All values below are estimates from a machine-learned model of what the named method would give, not calculations or measurements. Some random noise has been added.

The ML-estimated DFT-HSE06 data give the binding energy (positive if they attract) (between neutral defects) for H on the O site next to Mo on the In site (HO–MoIn) in bixbyite In2O3 as -0.8 eV.
Using ML-estimated DFT-r2SCAN, we find that the work of separation after relaxation for a layer of W(110) on a substrate of polar orthorhombic hafnia-structured HfO2(210) with 9.6 H atoms per square nanometre sandwiched between them (remark: not checked against measurements) is 0.7 J/m2.
Using ML-estimated r2SCAN+rVV10, we find that the relaxed adhesion energy (work per area to split the interface, minimized over which surface keeps the impurity) for a layer of Ag(111) on a substrate of Ti2N(101) with 3.5 atoms of H per square nanometre sandwiched between them (remark: this method has passed no lab check, and failed one on pairs that react) is 2.0 J/m2.
For a system consisting of Ru(0001) in contact with MgO(110) across an interface containing 7.2 atoms of F per square nanometre (remark: not checked against measurements), the ML-estimated DFT-r2SCAN relaxed work of separation is 2.0 J/m2.
Result for the TiN(001)/ε-TaN-structured TaN(10-11) stack with 7.2e14 F atoms per square centimetre between the layers (remark: this method has passed no lab check, and failed one on pairs that react), ML-estimated r2SCAN+rVV10 level, work of separation (relaxed, with the impurity staying on whichever surface gives the lower energy): 1.2 J/m2.
Estimated relaxed work of separation (impurity left on the energetically preferred surface) for the Cr(110)/Na2O(111) stack with H at 2/3 monolayer coverage between the layers (remark: not checked against measurements) (ML-estimated DFT-r2SCAN): 0.34 J/m2.
Entry for the Ba-Au pair (Ba_Ge–Au_i) in zinc-blende Si0.5Ge0.5 (F-43m, ordered alloy phase): ML-estimated DFT-HSE06 Eb (neutral defects, positive means attraction) = 2.24 eV.
The binding energy Eb for neutral pair from neutral constituents (> 0 is attractive) obtained with ML-estimated DFT-HSE06 for Br_C-B_Si in 4H-SiC is 5.1 eV.
The ML-estimated DFT-HSE06 prediction for the binding energy (positive if they attract) (between neutral defects) of substitutional N on the As site next to substitutional Ge on the Al site in zincblende aluminum arsenide is about 0.32 eV.
Entry for a chromium–chromium defect pair (Cr_{Ga}–Crᵢ) in GaAs (gallium arsenide): ML-estimated DFT-HSE06 binding energy Eb (neutral defects, > 0 is attractive) = about 1.7 eV.
As for an extra Al atom between lattice sites bound to the Bi4V complex in diamond-cubic Ge (Fd-3m), the incremental binding energy (separate cluster and interstitial minus the combined complex, all neutral) with ML-estimated DFT-HSE06 comes out at about 1.09 eV.
Property: binding energy (positive if they attract) (between neutral defects); system: the Ga_Si–W_Ge pair in zinc-blende Si0.5Ge0.5 (F-43m, chemically ordered alloy); ML-estimated DFT-HSE06 value: -0.2 eV.
ML-estimated DFT-HSE06 puts the complex binding energy (sum of the two neutral formation energies minus that of the neutral pair) for a single Ta adatom and Re at a site normally held by W on neighbouring sites in ML WS2 at 2.0 eV.
When interstitial O next to interstitial Ru in diamond-cubic Ge (Fd-3m) is treated with ML-estimated DFT-HSE06, the complex binding energy (neutral pair from neutral constituents, positive if bound) is 0.4 eV.
